Estimates, from a fitted model

Columns: ML-estimated fundamental band gap [eV]; ML-estimated thermal conductivity κ [W/(m K)]; ML-estimated Debye temperature [K]; ML-estimated high-frequency dielectric constant; ML-estimated mean atomic volume [Å³]
Rb3Dy3Sc4Cd3Se15: 1.8 1.0 210 6.0 27.2
Y0.3Dy0.7VO4 (I41/amd, #141): 3.6 7.1 430 4.0 13.42
BaAsS3: 2.8 1.0 220 5.1 26.8
GdCoSi2F13: 5.6 1.9 350 1.9 12.86
Rb2ZrI6: 2.2 0.50 110 4.1 42.6
Na3Li3Hg3IrS8: 1.8 0.75 200 5.4 21.2
Sr3Ge(NdSe4)2: 2.1 0.65 230 6.2 27.1
CsPbBr1.41Cl1.59 (Pnma): 2.6 0.31 130 3.8 36.2
ZnInAgS3: 2.3 1.1 240 5.7 22.7
P2SiS6 (Fdd2, #43): 3.1 2.8 210 4.6 24.6
Ag4CdSi2Se7: 1.8 0.27 180 6.7 24.3
Ba0.92Sr0.08Si2: 1.3 2.9 300 11 27.4
CoBiTe: 0.05 2.8 240 31 22.1
Ti2Gd2Te2O5 (I4/mmm, #139): 0.53 2.1 270 7.9 17.40
CoCd3(SeCl2)2: 2.6 1.1 180 4.3 24.8
Zn0.97In0.03Te: 2.2 7.7 220 7.4 28.3
Fe0.9Se3Zn0.1: 0.9 2.1 240 12 22.0
Ba2ZnSi2S7: 4.1 1.1 270 4.5 25.1
GeSe0.85Te0.15: 0.8 0.8 220 27 24.1
BrCl (bromine monochloride): 2.5 1.2 130 4.3 30.6
NdH5S2O8: 6.7 1.3 330 2.7 11.02
Gd1.98Ce0.02Te3: 0.71 0.9 200 13 31.2
SmSi4Ir4In2: 0.36 4.1 310 19 17.27
Ba3NiV2O9: 2.4 2.4 390 4.1 14.05
CsTl0.1Rb0.9Br2: 5.8 0.61 130 2.6 42.3
In0.3Ga0.7HSe2: 2.6 1.8 210 5.4 22.3
Sn4S3O: 1.2 1.2 220 11 23.3
Tm0.4La0.6N: 1.4 3.0 390 9 16.56
Pb3Cl2I4: 2.7 0.46 110 6.6 35.2
KTbAgO3: 1.4 2.6 310 5.2 15.67
MnAsSe: 1.3 5.0 240 11 20.6
NaErHoAlS5: 3.0 1.2 300 5.4 21.4